Approximate values from a learned model for real and hypothetical materials:

crystal  space group  functional  speed of sound (longitudinal) [km/s]
triclinic Fr2Cs2ZnF6  P-1  ML-r2SCAN  2.7
Ti2V6InCu3Ir12  P1  ML-r2SCAN  5.2
Sc2Ni3Ti  P63/mmc  ML-r2SCAN  5.9
monoclinic CaTaGeF9  Cm  ML-r2SCAN  3.1
hexagonal V4SiC2S  P-6m2  ML-r2SCAN  8.3
tetragonal Sb5SiSe2  I4/mmm  ML-r2SCAN+rVV10  3.5
BaMg2Sn  P63/mmc  ML-r2SCAN  3.9
SrZn2SbN  C2  ML-r2SCAN  4.2
YPd5As  P4/mmm  ML-r2SCAN  4.6
trigonal Ba3Au2Pd2P4  P-3m1  ML-r2SCAN  4.1
hexagonal Zr2NiSb2  P6_3mc  ML-r2SCAN  5.0
tetragonal YRhAu2  P4/mmm  ML-r2SCAN  4.0
orthorhombic Sc3Fe4Sb3S2  Pmm2  ML-r2SCAN  4.8
Ca2Sb4GaSi3  P4mm  ML-r2SCAN  4.1
orthorhombic Tc3Ir3Ga8  Immm  ML-r2SCAN  5.1
monoclinic MnTi23O48  Cm  ML-r2SCAN+U  8.4
YAgZn  P63/mmc  ML-r2SCAN  3.9
trigonal ordered Ba0.25Sr0.25Ca0.5H2  P-3  ML-r2SCAN  4.8
hexagonal W2Na3Ru  P6_3/mmc  ML-r2SCAN  3.6
hexagonal Mg2Al3C10  P6/mmm  ML-r2SCAN  10.2
BaCuTe2  P4/nmm  ML-r2SCAN  3.2
tetragonal Sr2AgCu6  P4/mcc  ML-r2SCAN  3.8
LiSm2IrO6  P21/c  ML-r2SCAN  5.0
tetragonal BaMg2GeAl  I4mm  ML-r2SCAN  5.0